Estimates for ideal, clean interfaces

| crystal | theory | remark | work of separation [J/m²] |
|---|---|---|---|
| Im-3m V(100) on I-4 Cu2ZnGeTe4(001) | estimated r2SCAN+rVV10 | this method failed a lab check: work of separation | 2.84 |
| MoC(101̄0)/fcc Co(100) | estimated r2SCAN+rVV10 | - | 5.42 |
| AuZn(110)/BaAl₂O₄(0001) | estimated r2SCAN+rVV10 | this method failed a lab check: work of separation | 1.33 |
| Pm-3m AuZn(110) on Fm-3m CoSi2(110) | estimated r2SCAN+rVV10 | - | 2.47 |
| Pm-3m ScAl3(110) on P21/m TaSe3(10-2) | estimated r2SCAN+rVV10 | - | 1.52 |
| PdGe(101)/cubic C(100) | estimated r2SCAN+rVV10 | this method failed a lab check: work of separation | 3.04 |
| Cmcm NiB(010) on Fm-3m Au(111) | estimated r2SCAN+rVV10 | - | 2.46 |
| CoPt(101)/HoTl(100) | estimated r2SCAN+rVV10 | - | 3.86 |
| Ta₅N₆(0001)/Hf₃Al₃C₅(0001) | estimated r2SCAN+rVV10 | - | 2.63 |
| MnPt(110)/MoC(112̄0) | estimated r2SCAN+rVV10 | - | 3.65 |
| Mo₃B₂(100)/BaSnO₃(110) | estimated r2SCAN+rVV10 | this method failed a lab check: work of separation | 3.26 |
| Ti(101̄1)/TlAsS₂(001) | estimated r2SCAN+rVV10 | this method failed a lab check: work of separation | 3.66 |
| Ag(111)/hexagonal CdSe(112̄0) | estimated r2SCAN+rVV10 | this method failed a lab check: work of separation | 0.83 |
| Pm-3m RuAl(100) on Cmc21 MoP2(010) | estimated r2SCAN+rVV10 | - | 4.92 |
| Ag(001) on GeO2(0001) (quartz structure) | estimated r2SCAN+rVV10 | this method failed a lab check: a work of adhesion's change between two substrates | 0.48 |
| Ca(110)/hexagonal MoTe₂(0001) | estimated r2SCAN+rVV10 | this method failed a lab check: work of separation | 0.87 |